| crystal | space group | method | heat of formation [eV per atom] |
|---|---|---|---|
| Ta5AlB2 | I4/mcm | ML-DFT (r2SCAN) | -0.53 |
| Ba9Li7Al7ZnBi16 | P1 | ML-r²SCAN+rVV10 | -0.71 |
| La6Sn3O2 | I4/mmm | ML-r²SCAN+rVV10 | -1.73 |
| Fr2BeF6 | Fm-3m | ML-DFT (r2SCAN) | -2.67 |
| Ac4NiS3 | Cmcm | ML-DFT (r2SCAN) | -1.80 |
| Al10Ga5Sb3Te15 | P-1 | ML-r²SCAN+rVV10 | -0.41 |
| YScRuPd | F-43m | ML-DFT (r2SCAN) | -0.66 |
| ScRh3B2 | P6/mmm | ML-DFT (r2SCAN) | -0.71 |
| MnPt5Cu4 | Pmma | ML-DFT (r2SCAN) | -0.27 |
| Cr3CoS6 | R-3 | ML-DFT (r2SCAN) | -0.85 |
| Sr3MgSiN4 | Pnna | ML-DFT (r2SCAN) | -1.08 |
| HoSc7O12 | I212121 | ML-DFT (r2SCAN) | -3.87 |
| CsKMg2As2 | P4mm | ML-r²SCAN+rVV10 | -0.84 |
| Ta4CoC2P | P4/mmm | ML-DFT (r2SCAN) | -0.57 |
| Sr3Co16Sn5As3Ir6 | I4mm | ML-DFT (r2SCAN) | -0.16 |
| ZrSnSi2O6 | Cm | ML-r²SCAN+rVV10 | -2.81 |